Estimated by a model fitted to DFT

polar orthorhombic hafnia in Pca2_1, #29, lutetium replacing hafnium next to indium replacing hafnium (Lu_Hf–In_Hf)
functional: surrogate hybrid DFT (HSE06)
remark: shallow levels aren't counted
(0/2−) thermodynamic transition level above the valence band edge: 1.07 eV